Estimates, from a fitted model

Columns: ML-estimated atomic volume Ω [Å^3]; ML-estimated point of fusion [kelvin]; ML-estimated formation enthalpy per atom [eV per atom]; ML-estimated bulk modulus [gigapascals]
CsBiCl4H8O20 | 12.84 481 -0.58 18.5
K2Co2Sb2Te9 | 31.4 819 -0.36 24.0
CaMgAsHO5 | 11.03 1397 -2.4 87
Ce5Sn2B2 | 25.9 1490 -0.60 57
La2O2(CN2) | 15.92 1901 -2.3 106
TaSeF9 | 15.51 376 -2.6 12.5
BaIn10Ir3Rh2 | 21.1 1313 -0.41 96
Ir0.64Sn0.36O2 | 11.13 1738 -1.2 254
P0.94N0.06 | 20.4 759 -0.01 26.4
Co2Te9Pd14 | 18.20 1179 -0.36 118
Eu2Ge2S5 | 23.8 1297 -1.4 42.1
Hg4Pd | 22.8 589 -0.15 54
Li5Pb2O6 [P-31m] | 10.95 1271 -1.7 78
Sm6Yb2Hf2Ga2O19 | 13.12 2355 -3.6 164
Sr2LaAlZn2O7 | 13.50 1800 -2.9 115
rhombohedral Cs2Hf3OF12 [No. 166] | 15.47 1133 -3.9 52
B6Ge | 9.99 1523 0.26 126
Cs3AsCO8 | 19.57 824 -1.5 24.4
LiBrO3 | 13.27 567 -0.74 30.4
CaFePO4 | 12.06 1493 -2.7 91
ZnH2C2ClP3 | 17.02 582 -0.06 16.4
Sr4Eu6Nb4P6O11 | 18.04 1860 -2.6 89
Ni0.99OSr0.01 | 9.15 2209 -1.3 188
Zr4CdS | 20.6 1758 -0.75 115